Ti6N4Bi (Cmcm, No. 63) by ML-DFT-r2SCAN → estimated SOC-corrected band gap 0.0 eV